# Values estimated by a neural network (not calculations)

tetragonal TiMoSb [P4/nmm] by ML-DFT-r2SCAN → electron-phonon resistivity at 300 K 43.6 μΩ-cm
hexagonal DyYO$_3$ [P6$_3$/mmc] by ML-DFT-HSE06 → clamped-ion dielectric permittivity ε(∞) 3.57
orthorhombic CsGe$_5$Se$_3$Br$_{11}$ [Pnna] by ML-r²SCAN and r²SCAN+rVV10 → clamped-ion dielectric permittivity ε(∞) 4.01
Sr0.5Pb0.5TiO3/K0.5Ag0.5Ta0.5Sb0.5O3 on AgSbO3(001) by an ML model of a dielectric-dependent hybrid with spin–orbit coupling (remark: this method failed a lab check) → electron barrier from Sr$_{0.5}$Pb$_{0.5}$TiO$_3$ into K$_{0.5}$Ag$_{0.5}$Ta$_{0.5}$Sb$_{0.5}$O$_3$ 0.98 eV
Mn3 Pt2 Sb2 Si2 Y1 [No. 17] by ML-DFT-r2SCAN → predicted band gap E$_g$ 0.00 eV
BeGeAs2 [I-42d], Al on Be's site by ML-r²SCAN with HSE06 band edges (remark: further charges may be stable) → (+/0) donor level above the valence band 1.30 eV
amorphous (ZrO$_2$)$_{0.659}$(La$_2$O$_3$)$_{0.117}$(HfO$_2$)$_{0.223}$ by ML-DFT-r2SCAN (remark: a learned potential made the glass) → DC dielectric constant 23.4
Ta$_2$Si(112)/Ni(001) interface by ML-r²SCAN+rVV10 (remark: this method failed a lab check) → ideal work of separation (W$_{sep}$) 4.79 J/m2
orthorhombic ZnAlON [Pmc2$_1$] by ML-DFT-r2SCAN → orientation-averaged linear expansion coefficient α(300 K) 4.8 ×10⁻⁶ K⁻¹
AlSb/Al$_{0.375}$In$_{0.625}$P interface, (001) orientation, at the in-plane lattice constant of GaAs by ML-HSE06 with spin–orbit coupling (remark: this method failed a lab check) → electron barrier from AlSb into In$_{0.625}$Al$_{0.375}$P 0.30 eV
monoclinic Mg$_4$NF$_5$ [C2/m] by ML-DFT-HSE06 → predicted band gap E$_g$ 4.33 eV
hexagonal CuAlO$_2$(10$\bar{1}$0)/cubic SrTiO$_3$(110) by ML-r²SCAN+rVV10 (remark: this method failed a lab check) → separation work 0.90 J/m2
cubic Cs$_2$CuPuI$_6$ [Fm$\bar{3}$m] by ML-r²SCAN+rVV10 → predicted band gap E$_g$ 0.68 eV
tetragonal Co$_2$As [I4/mcm], neutral missing As atom, As-rich by ML-DFT-r2SCAN → E$_f$ 1.69 eV
Mg$_{0.6}$Sc$_{0.4}$O$_{1.2}$ on top of 4H-SiC by ML-r²SCAN with hybrid band edges (remark: a learned potential made the glass; this method failed a lab check) → electron barrier from 4H-SiC into Mg$_{0.6}$Sc$_{0.4}$O$_{1.2}$ 0.36 eV
Si$_{0.71875}$Ge$_{0.21875}$Sn$_{0.0625}$/Ge$_{0.1875}$Si$_{0.8125}$ interface, (001) orientation, at the in-plane lattice constant of Si by ML-HSE06 with spin–orbit coupling (remark: this method failed a lab check) → hole barrier from Si$_{0.71875}$Ge$_{0.21875}$Sn$_{0.0625}$ into Si$_{0.8125}$Ge$_{0.1875}$ 0.27 eV
Y$_2$GeI$_2$ homobilayer (parent space group 166) by ML-r²SCAN+rVV10 (remark: this method failed a lab check) → interfacial work of separation 0.218 J/m2
Y2Au on diamond(111) by ML-r²SCAN with HSE06 band edges (remark: this method failed a lab check) → electron injection barrier 4.14 eV
tetragonal CuBSe$_2$ [I$\bar{4}$2d], Zn interstitial by an ML model of the study of a defect (r²SCAN, against HSE06's band edges) (remark: further charges may be stable) → defect formation energy (DFE) with E$_F$ at the center of the band gap, under defect-favoring growth conditions 4.26 eV
rhombohedral K$_5$Bi$_4$GaSe$_2$S$_8$ [R$\bar{3}$m] by ML-DD-RSH-CAM with spin-orbit coupling → predicted band gap E$_g$ 1.53 eV
triclinic Cu$_2$C$_3$K$_3$ (110) [P$\bar{1}$] by ML-DFT-r2SCAN → vacuum work function 1.93 eV
tetragonal Cu$_6$GaSi (102) [P4/mmm] by an ML model of the study of adsorption in HSE06 (starting from r²SCAN's structures) → energy of adsorption of CO from the Heyd–Scuseria–Ernzerhof (HSE06) functional -0.63 eV
trigonal KSrBe$_2$(BO$_3$)$_2$F [P$\bar{3}$1c], at 300 kelvin by ML-DFT-r2SCAN → lattice thermal conductivity κ$_l$ in the absence of isotopic disorder 3.14 W/m·K
monoclinic Ba$_2$RhZn$_2$ (80$\bar{1}$) [C2/m] by ML-DFT-r2SCAN → vacuum work function 2.53 eV